Every entry in this file is a machine-learned estimate of what the listed functional would return, not a calculated or measured result. Some random noise has been added.

In ML-r2SCAN, the segregation energy (dopant energy at the best interface site minus that inside the semiconductor) associated with the Te_Si substitutional defect at the plane of contact between amorphous Al0.6Ti0.4O1.7 and Si(001) (remark: an idealized interface; a learned potential made the glass) is -1.0 eV.
The table lists the ML-r2SCAN segregation energy per dopant atom for interstitial Sc at the interface of Si(111) with an overlayer of Ru (remark: an idealized interface) as -2.4 eV.
For a single B atom replacing Ge at the interface that Ge(001) forms with Cr (remark: an idealized interface), the ML-r2SCAN interface segregation energy is -0.9 eV.
Modelling the Sn_Si substitutional defect at the interface between Ta5Si3 (relaxed from COD 1528331) and Si(111) (remark: an idealized interface) with ML-r2SCAN, one finds that the energy of segregation (dopant at the optimal interface site minus dopant in the semiconductor) is about -0.2 eV.
With the ML-r2SCAN functional, the dopant segregation energy (best interface site relative to the semiconductor interior, negative if the interface is preferred) for an extra Co atom between lattice sites located at the Si(001)/Na boundary (remark: an idealized interface) works out to -1.1 eV.
What does ML-r2SCAN give for the energy of segregation (dopant at the optimal interface site minus dopant in the semiconductor) of an extra Pt atom between lattice sites located at the Si(001)/ZrGe2 boundary (remark: an idealized interface)? -1.9 eV.
Modelling Sb substituting for Ge in the interfacial region of Y3Si5/Ge(111) (remark: an idealized interface) with ML-r2SCAN, one finds that the minimum segregation energy (interface minus semiconductor interior, at the most favourable site) is -1.2 eV.
Here the best-site segregation energy (interface minus semiconductor interior) for a single Bi atom replacing Si at the interface between Cr and Si(111) (remark: an idealized interface) is given by ML-r2SCAN as about -0.87 eV.
Applied to the Nb3Ge (A15)/Si(111) interface with a single Na interstitial (remark: an idealized interface), ML-r2SCAN gives the segregation energy per dopant atom as -2.12 eV.
With ML-r2SCAN, the best-site segregation energy (interface minus semiconductor interior) for S on the Ge sublattice at the plane of contact between Y3Si5 and Ge(001) (remark: an idealized interface) is -4.32 eV.
We report the ML-r2SCAN interfacial segregation energy for an extra Zn atom between lattice sites at the interface that Si(001) forms with amorphous Y0.8Al0.2O1.5 (remark: an idealized interface; a learned potential made the glass) as -1.3 eV.
With exchange and correlation described by ML-r2SCAN, the dopant segregation energy for the Ti interstitial at the junction of WB and Si(001) (remark: an idealized interface) is about -2.48 eV.
For TaGe2 on Ge(111) with one S atom in an interstitial position at the interface (remark: an idealized interface), the solute segregation energy (energy with the dopant at its preferred interface site less that with it in the semiconductor) expected from ML-r2SCAN is about -2.7 eV.
The value we adopt for the ML-r2SCAN interfacial dopant segregation energy of the YGa/Si(111) interface with interstitial F (remark: an idealized interface) is -4.3 eV.
The entry for Mo3Ge (A15) on Si(001) with a substitutional B atom at the interface (remark: an idealized interface) records the ML-r2SCAN dopant segregation energy as -0.8 eV.
Q: What is the ML-r2SCAN interfacial dopant segregation energy for the Cu interstitial where HfRu meets Si(001) (remark: an idealized interface)? A: -1.57 eV.
